Formula	Symmetry	Theory	Bulk modulus of elasticity [GPa]
TiFe$_{4}$Ni$_{7}$F$_{24}$	P4/mmm, #123	ML-r2SCAN+U	123
Be$_{2}$Al$_{6}$CdGa$_{2}$O$_{15}$	Fd-3m, #227	ML-DFT-r2SCAN	220
Ca2GaCu	Amm2	ML-DFT-r2SCAN	37
Mn$_{12}$Ni$_{48}$As$_{6}$Ir$_{10}$Pb$_{3}$	R-3m, #166	ML-DFT-r2SCAN	184
Ag4 Pd5 Sm1	Cmmm	ML-r2SCAN+rVV10	129
CuGeAsTe	P2/m, #10	ML-r2SCAN+rVV10	52
Ac$_{4}$PdN$_{2}$	Cmcm, #63	ML-DFT-r2SCAN	62
CaY$_{2}$Sn$_{2}$Al$_{7}$	R-3m, #166	ML-DFT-r2SCAN	73
Pa$_{5}$Sn$_{12}$Ge$_{8}$Rh$_{45}$	I4/mcm, #140	ML-DFT-r2SCAN	196
CaCo2P	Cmcm	ML-DFT-r2SCAN	89
CaTiN2	Pmmn	ML-DFT-r2SCAN	130
Zr$_{2}$TiCu$_{6}$NiRh$_{6}$	P4/mmm, #123	ML-DFT-r2SCAN	198
sodium bromide (NaBr)	P6$_{3}$mc, #186	ML-DFT-r2SCAN	18
FeTiZn$_{2}$	P4mm, #99	ML-DFT-r2SCAN	107
Ta$_{4}$InBi$_{2}$P$_{8}$Se$_{3}$	P-1, #2	ML-DFT-r2SCAN	56
Cr$_{2}$NbV$_{3}$(PSe$_{4}$)$_{6}$	P1, #1	ML-r2SCAN+U	21
C$_{12}$Na$_{6}$N$_{4}$O$_{2}$Zn	Pc, #7	ML-r2SCAN+rVV10	33
Ba$_{4}$AuIn$_{3}$	Cmcm, #63	ML-DFT-r2SCAN	24
Al2CrPt9	P4/mmm	ML-DFT-r2SCAN	243
CaSi4Ni2Mo2	P21	ML-DFT-r2SCAN	165
Hf$_{12}$Fe$_{2}$Ge$_{2}$C$_{5}$	Cmm2, #35	ML-DFT-r2SCAN	165
Sr$_{12}$Pd$_{2}$Pb$_{3}$O$_{19}$	P2$_{1}$, #4	ML-DFT-r2SCAN	82
TaZnSn	P3, #143	ML-DFT-r2SCAN	124
Ba5Te2O10	C2/m	ML-DFT-r2SCAN	78
Sc$_{3}$CSb	Cmmm, #65	ML-DFT-r2SCAN	94
Ba2Al3Ge	Pmm2	ML-DFT-r2SCAN	43
SrHfBi$_{2}$	R-3m, #166	ML-r2SCAN+rVV10	52
Y$_{3}$HfNb$_{2}$Cu$_{11}$	Immm, #71	ML-DFT-r2SCAN	117
KCa$_{2}$Y$_{6}$Zn$_{2}$Te$_{6}$	P2$_{1}$/m, #11	ML-r2SCAN+rVV10	44
Nb$_{3}$W	P4/mmm, #123	ML-DFT-r2SCAN	205
Hg$_{2}$SiGe$_{4}$	Pnma, #62	ML-DFT-r2SCAN	51
Hf$_{4}$MnN$_{2}$	Cmcm, #63	ML-DFT-r2SCAN	183